Properties predicted by machine learning for known or invented materials (not first-principles results)

[ML-r2SCAN+rVV10] K(110) on matlockite-type BiOCl(001) (remark: this method failed a lab check): work of separation = 0.5 J/m²
[ML-r2SCAN+rVV10] Cu(111) on rock salt-type KBr(110) (remark: this method failed a lab check): work of separation = 0.5 J/m²
[ML-r2SCAN+rVV10] Na(110) on orthorhombic perovskite-type LaInO3(001) (remark: this method failed a lab check): work of separation = 1.1 J/m²
[ML-r2SCAN+rVV10] Ta(110) on TaN(11−20) (ε-TaN type) (remark: this method failed a lab check): work of separation = 4.0 J/m²
[ML-r2SCAN+rVV10] Zn(0001) on calcium hexaboride-type LaB6(111) (remark: this method failed a lab check): work of separation = 1.1 J/m²
[ML-r2SCAN+rVV10] TiAl(101) on TaC(001) (rock salt structure) (remark: this method failed a lab check): work of separation = 2.8 J/m²
[ML-r2SCAN+rVV10] Ni(111) on B-terminated CuAl2-type Ta2B(001) (remark: this method failed a lab check): work of separation = 4.9 J/m²
[ML-r2SCAN+rVV10] CoAl(110) on MgTiO3(10−14) (ilmenite structure) (remark: this method failed a lab check): work of separation = 1.2 J/m²
[ML-r2SCAN+rVV10] La(111) on Ga2O3(11−20) (corundum structure) (remark: this method failed a lab check): work of separation = 2.8 J/m²
[ML-r2SCAN+rVV10] Rh(111) on cubic perovskite-type KTaO3(110) (remark: this method failed a lab check): work of separation = 1.1 J/m²
[ML-r2SCAN+rVV10] Re(0001) on O-ended PdCoO2(0001) (delafossite structure) (remark: this method failed a lab check): work of separation = 3.9 J/m²
[ML-r2SCAN+rVV10] Na(110) on orthorhombic perovskite-type YAlO3(001) (remark: this method failed a lab check): work of separation = 0.7 J/m²
[ML-r2SCAN+rVV10] Ir(111) on Ti-terminated 312 MAX-type Ti3SiC2(0001) (remark: this method failed a lab check): work of separation = 6.3 J/m²
[ML-r2SCAN+rVV10] Ta(110) on δ-MoN-type MoN(10−11) (remark: this method failed a lab check): work of separation = 4.9 J/m²
[ML-r2SCAN+rVV10] Rh(111) on Sn-terminated 211 MAX-type Zr2SnC(0001) (remark: this method failed a lab check): work of separation = 3.9 J/m²
[ML-r2SCAN+rVV10] Fe(110) on lithium niobate-type LiTaO3(11−20) (remark: this method failed a lab check): work of separation = 1.9 J/m²
[ML-r2SCAN+rVV10] K(110) on TaN(10−10) (tungsten carbide type) (remark: this method failed a lab check): work of separation = 1.1 J/m²
[ML-r2SCAN+rVV10] Rh(111) on rock salt-type VN(001) (remark: this method failed a lab check): work of separation = 2.7 J/m²
[ML-r2SCAN+rVV10] Au(001) on scheelite-type CaMoO4(001) (remark: this method failed a lab check): work of separation = 0.5 J/m²
[ML-r2SCAN+rVV10] Au(001) on scheelite-type CaWO4(112) (remark: this method failed a lab check): work of separation = 0.5 J/m²
[ML-r2SCAN+rVV10] TiAl(101) on α-MoB-type WB(110) (remark: this method failed a lab check): work of separation = 4.0 J/m²
[ML-r2SCAN+rVV10] Ce(111) on β-YF3-type YF3(111) (remark: this method failed a lab check): work of separation = 1.0 J/m²
[ML-r2SCAN+rVV10] Pb(111) on MoN-ended MoN(11−20) (δ-MoN structure) (remark: this method failed a lab check): work of separation = 1.7 J/m²
[ML-r2SCAN+rVV10] Re(0001) on W5Si3-type W5Si3(101) (remark: this method failed a lab check): work of separation = 4.9 J/m²